Learned estimates of DFT results for known or invented materials

monoclinic SrZr(AsO₄)₂(001) surface (space group C2/m), from the bulk band edges / ML-DFT (r2SCAN) / ionization potential: 5.38 eV
MgZnPo2 (space group I-42d), (101) surface, from the bulk band edges / ML-r²SCAN+rVV10 / ionization potential: 5.32 eV
monoclinic BeSnAsP(11-1) surface (space group Cc), from the bulk band edges / ML-DFT (r2SCAN) / ionization potential: 5.11 eV
Gd3Al3Rh2F24 (space group Fm-3m), (111) surface, from the bulk band edges / ML-DFT (r2SCAN) / ionization potential: 8.01 eV
tetragonal HgRb₂S₂(001) surface (space group I4₁/amd), from the bulk band edges / ML-hybrid DFT (HSE06) / ionization potential: 4.53 eV
orthorhombic Ag₂MgSiS₄(010) surface (space group Pmn2₁), from the bulk band edges / ML-DFT (r2SCAN) / ionization potential: 5.70 eV
tetragonal Ba₃La₂O₆(109) surface (space group I4/mmm), from the bulk band edges / ML-hybrid DFT (HSE06) / ionization potential: 3.86 eV
monoclinic FeAs₄(001) surface (space group P2₁/c), from the bulk band edges / ML-hybrid DFT (HSE06) / ionization potential: 5.34 eV
orthorhombic MgTiN₂(100) surface (space group Pna2₁), from the bulk band edges / ML-DFT (r2SCAN) / ionization potential: 4.47 eV
cubic TlCoS(210) surface (space group P2₁3), from the bulk band edges / ML-hybrid DFT (HSE06) / ionization potential: 4.75 eV
tetragonal Ga₂FeP₃(116) surface (space group I-4m2), from the bulk band edges / ML-hybrid DFT (HSE06) / ionization potential: 5.58 eV
orthorhombic PbNiIO₆(011) surface (space group Immm), from the bulk band edges / ML-hybrid DFT (HSE06) / ionization potential: 6.90 eV
tetragonal FeHfTaO₆(100) surface (space group P4₂nm), from the bulk band edges / ML-r²SCAN+U / ionization potential: 8.10 eV
Cd(SiO)2(PO4)2 (space group Cmmm), (150) surface, from the bulk band edges / ML-r²SCAN+U / ionization potential: 8.70 eV
orthorhombic Ta₂Pt₃S₈(010) surface (space group Pbam), from the bulk band edges / ML-DFT (r2SCAN) / ionization potential: 5.78 eV
La₄Ga₂O₉ cuspidine(011) surface, from the bulk band edges / ML-hybrid DFT (HSE06) / ionization potential: 6.34 eV
tetragonal Ga₂AsN(110) surface (space group I-42d), from the bulk band edges / ML-hybrid DFT (HSE06) / ionization potential: 5.37 eV
tetragonal AgLaF₄(001) surface (space group P4/mmm), from the bulk band edges / ML-DFT (r2SCAN) / ionization potential: 5.88 eV
tetragonal SrKSF(115) surface (space group P4/nmm), from the bulk band edges / ML-hybrid DFT (HSE06) / ionization potential: 4.71 eV
triclinic La₂B₄O₉(100) surface (space group P-1), from the bulk band edges / ML-DFT (r2SCAN) / ionization potential: 6.39 eV
AlPO4 (space group I4/m), (310) surface, from the bulk band edges / ML-hybrid DFT (HSE06) / ionization potential: 9.49 eV
orthorhombic POBr(001) surface (space group Pmmn), from the bulk band edges / ML-hybrid DFT (HSE06) / ionization potential: 6.60 eV
triclinic Fe₇(AsO₄)₆(001) surface (space group P-1), from the bulk band edges / ML-r²SCAN+U / ionization potential: 6.07 eV
tetragonal Ba₄Hf₃S₁₀(100) surface (space group I4/mmm), from the bulk band edges / ML-r²SCAN+rVV10 / ionization potential: 4.97 eV